Estimated by a model fitted to DFT

Formula & Theory & Remark & W$_{sep}$ [J/m^2] \\
\hline
1T'-MoTe$_2$ (001)/Ni (110) & ML-predicted r²SCAN+rVV10 & - & 1.8 \\
Fe$_4$N (111)/Ir$_3$Si (101) & ML-predicted r²SCAN+rVV10 & - & 5.3 \\
Y$_2$C (10-14)/LaOBr (001) & ML-predicted r²SCAN+rVV10 & this method failed a lab check: work of separation & 0.5 \\
ScNbO$_4$ (110)/ZrS$_3$ (001) & ML-predicted r²SCAN+rVV10 & - & 0.4 \\
V (110)/Zr$_2$Si (211) & ML-predicted r²SCAN+rVV10 & - & 4 \\
CoAl(110) on TiSi-ended Ti5Si3(0001) (Mn5Si3 structure) & ML-predicted r²SCAN+rVV10 & this method has passed no lab check, and failed one on pairs that react & 3.4 \\
P213 PtAl(110) on P4mm BaTiO3(110) & ML-predicted r²SCAN+rVV10 & this method failed a lab check: work of separation & 1.7 \\
Ni$_2$In$_3$ (0001)/cubic GaN (100) & ML-predicted r²SCAN+rVV10 & this method failed a lab check: work of separation & 2.9 \\
HfGe$_2$ (021)/cubic CdS (110) & ML-predicted r²SCAN+rVV10 & this method failed a lab check: work of separation & 0.6 \\
AuSn (10-11)/WC (10-10) & ML-predicted r²SCAN+rVV10 & - & 2.1 \\
InSb (100)/AgGaTe$_2$ (101) & ML-predicted r²SCAN+rVV10 & - & 0.6 \\
Fm-3m DyH2(111) on F-43m GaN(111)A & ML-predicted r²SCAN+rVV10 & this method failed a lab check: work of separation & 2.5 \\